# A fitted model's guesses for known or invented materials (not simulated directly)

Within ML-DFT-HSE06, RbK2LiSc4O8 (R3m) is found to have a predicted band gap of 5.13 eV.